Surrogate-model predictions

Compound	Theory	Remark	Work of separation [J m⁻²]
TiSi(110) [Pnma]/Ni3B(010) [Pnma] stack	ML-predicted r2SCAN+rVV10	-	4.74
Yb(111) [Fm-3m]/Ge4As2Te7(0001) [R-3m] stack	ML-predicted r2SCAN+rVV10	this method failed a lab check: work of separation	1.42
HoTl(111) [Pm-3m]/BeO(10-10) [P6_3mc] stack	ML-predicted r2SCAN+rVV10	this method failed a lab check: work of separation	1.41
Ho(0001) [P6_3/mmc]/WB(001) [I4_1/amd] stack	ML-predicted r2SCAN+rVV10	-	3.83
R-3m CsICl2(01-12) on R-3m B6P(01-12)	ML-predicted r2SCAN+rVV10	-	1.84
Nb(111) [Im-3m]/BiTi8O7(010) [Cmmm] stack	ML-predicted r2SCAN+rVV10	-	2.5
WP2(010) [Cmc2_1]/AuSn4(010) [Ccce] stack	ML-predicted r2SCAN+rVV10	-	0.86
Mg(0001) on HfSi2(111) (C49 structure)	ML-predicted r2SCAN+rVV10	this method has passed no lab check, and failed one on pairs that react	1.82
Zr5Si3(10-10) [P6_3/mcm]/Al(111) [Fm-3m] stack	ML-predicted r2SCAN+rVV10	-	3.28
P63/mmc MoSe2(0001) on P-3m1 TiS2(0001)	ML-predicted r2SCAN+rVV10	-	0.38
Ni3Ge(100) [Pm-3m]/Nb5Si3(100) [I4/mcm] stack	ML-predicted r2SCAN+rVV10	-	5.27
K2MgH4(001) [I4/mmm]/Ge(100) [Fd-3m] stack	ML-predicted r2SCAN+rVV10	-	1
PaIr3(100) [Pm-3m]/Na2O(111) [Fm-3m] stack	ML-predicted r2SCAN+rVV10	this method failed a lab check: work of separation	1.18
NbO(110) [Pm-3m]/CuAl(001) [C2/m] stack	ML-predicted r2SCAN+rVV10	-	2.53
CdF2(110) (fluorite type)–Pb(111) interface	ML-predicted r2SCAN+rVV10	this method failed a lab check: a work of adhesion's change between two substrates	0.65
P63/mmc Sr(0001) on I4/mmm Ba2PbO4(001)	ML-predicted r2SCAN+rVV10	this method failed a lab check: work of separation	1.96